Machine-learning estimates, not calculations

cubic ZrRu (110) deposited on rhombohedral NaRhO2 (0001); ML-r2SCAN+rVV10 (remark: this method failed a lab check: work of separation); work of separation per unit area: 0.91 J/m²
Fm-3m Co2MnSi(110) on Pnma CsPbBr3(010); ML-r2SCAN+rVV10 (remark: this method failed a lab check: work of separation); work of separation per unit area: 0.87 J/m²
hexagonal ZrB2 (11-20) deposited on rhombohedral PrAlO3 (01-12); ML-r2SCAN+rVV10 (remark: this method failed a lab check: work of separation); work of separation per unit area: 2.13 J/m²
P4/mmm CoPt(100) on Cmce BaSiN2(010); ML-r2SCAN+rVV10 (remark: this method failed a lab check: work of separation); work of separation per unit area: 0.94 J/m²
fcc Ni (111) deposited on β-Mo2N (100); ML-r2SCAN+rVV10; work of separation per unit area: 3.79 J/m²
P63/mmc TaS2(0001) on Pnma IrSi(101); ML-r2SCAN+rVV10; work of separation per unit area: 1.14 J/m²
cubic Ca (100) deposited on cubic BeSe (100); ML-r2SCAN+rVV10 (remark: this method failed a lab check: work of separation); work of separation per unit area: 1.32 J/m²
hexagonal MnSb (10-10) deposited on spinel ZnAl2S4 (110); ML-r2SCAN+rVV10 (remark: this method failed a lab check: work of separation); work of separation per unit area: 0.73 J/m²